Machine-learning estimates, not calculations

[ML-predicted r2SCAN+rVV10] cubic KZnF3(100)/tetragonal ZrO2(001) interface: work of separation W_sep = 1.27 J/m2
[ML-predicted r2SCAN+rVV10] P4/mmm Ba2Nb5O9(001) on F-43m CdSe(110) (remark: this method failed a lab check: work of separation): work of separation W_sep = 0.78 J/m2
[ML-predicted r2SCAN+rVV10] tetragonal TaTe4(110)/cubic ScPt(110) interface: work of separation W_sep = 1.4 J/m2
[ML-predicted r2SCAN+rVV10] tetragonal NbPd3(001)/cubic RbMnF3(100) interface (remark: this method failed a lab check: work of separation): work of separation W_sep = 1.61 J/m2
[ML-predicted r2SCAN+rVV10] Fm-3m SrO(100) on I4/mmm Ba2SnO4(001): work of separation W_sep = 0.49 J/m2
[ML-predicted r2SCAN+rVV10] orthorhombic Cr3C2(101)/cubic YPt3(110) interface: work of separation W_sep = 4.26 J/m2
[ML-predicted r2SCAN+rVV10] cubic NdTe(100)/hexagonal MgTe(10-10) interface (remark: this method failed a lab check: work of separation): work of separation W_sep = 0.5 J/m2
[ML-predicted r2SCAN+rVV10] Pm-3m HoHg(100) on Fm-3m ScN(100) (remark: this method failed a lab check: work of separation): work of separation W_sep = 1.93 J/m2
[ML-predicted r2SCAN+rVV10] tetragonal ZnSiAs2(110)/hexagonal CrSi2(10-10) interface: work of separation W_sep = 1.79 J/m2
[ML-predicted r2SCAN+rVV10] P-3m1 HfS2(0001) on C2/m In2Ge2O7(010): work of separation W_sep = 0.36 J/m2
[ML-predicted r2SCAN+rVV10] orthorhombic CuTe(001)/cubic ZnS(110) interface (remark: this method failed a lab check: work of separation): work of separation W_sep = 0.27 J/m2
[ML-predicted r2SCAN+rVV10] hexagonal InN(11-20)/cubic KMnF3(100) interface: work of separation W_sep = 1.8 J/m2
[ML-predicted r2SCAN+rVV10] cubic InSb(100)/cubic Ge(100) interface: work of separation W_sep = 1.25 J/m2
[ML-predicted r2SCAN+rVV10] hexagonal Ti2AlN(10-10)/orthorhombic Pt2Ge3(100) interface: work of separation W_sep = 2.33 J/m2
[ML-predicted r2SCAN+rVV10] Pm-3m TiIr3(111) on Fm-3m PbTe(111) (remark: this method failed a lab check: work of separation): work of separation W_sep = 1.8 J/m2
[ML-predicted r2SCAN+rVV10] hexagonal Ti(10-10)/rhombohedral CsICl2(10-11) interface (remark: this method failed a lab check: work of separation): work of separation W_sep = 2.44 J/m2
[ML-predicted r2SCAN+rVV10] monoclinic CuAl(001)/rhombohedral RbDyO2(0001) interface (remark: this method failed a lab check: work of separation): work of separation W_sep = 0.39 J/m2
[ML-predicted r2SCAN+rVV10] Al(111) bonded to Hf-terminated SrHfO3(010) (orthorhombic perovskite type) (remark: this method failed a lab check: a work of adhesion's change between two substrates): work of separation W_sep = 1.2 J/m2
[ML-predicted r2SCAN+rVV10] Fm-3m LaSe(100) on P63/mmc Ta2AlC(0001): work of separation W_sep = 2.05 J/m2
[ML-predicted r2SCAN+rVV10] P63/mmc PtSn(10-10) on I-42d ZnCN2(110) (remark: this method failed a lab check: work of separation): work of separation W_sep = 0.53 J/m2
[ML-predicted r2SCAN+rVV10] P4/mbm YB4(001) on P63/mmc K3As(0001) (remark: this method failed a lab check: work of separation): work of separation W_sep = 2.16 J/m2
[ML-predicted r2SCAN+rVV10] rhombohedral Ti8C5(01-12)/trigonal SrMg2As2(10-11) interface (remark: this method failed a lab check: work of separation): work of separation W_sep = 1.05 J/m2
[ML-predicted r2SCAN+rVV10] cubic Nb3Al2C(110)/cubic ZrO2(110) interface (remark: this method failed a lab check: work of separation): work of separation W_sep = 2.4 J/m2
[ML-predicted r2SCAN+rVV10] orthorhombic LaOS(111)/monoclinic BiSe2(10-1) interface: work of separation W_sep = 0.88 J/m2